CaLaMgTl2Si3O12(OH) (space group P21/m) / ML-r²SCAN / estimated gap slope with log volume: -4.35 eV
AgBi2F12 (space group P-1) / ML-r2SCAN+rVV10 / estimated gap slope with log volume: 0.76 eV
CaSrTi2O6 (space group R3) / ML-r²SCAN / estimated gap slope with log volume: -1.66 eV
RbRe3Br10 (space group C2/m) / ML-r2SCAN+rVV10 / estimated gap slope with log volume: 0.91 eV
La2(SeO4)3 (space group C2/c) / ML-r²SCAN / estimated gap slope with log volume: -2.94 eV
BaGe(BO3)2 (space group R-3c) / ML-r²SCAN / estimated gap slope with log volume: -6.53 eV
Sr5Mg2Zn2Te5Br9 (space group Pmn21) / ML-r²SCAN / estimated gap slope with log volume: 1.09 eV
SrCaVO(PO4)2 (space group I222) / ML-r2SCAN+U / estimated gap slope with log volume: 0.81 eV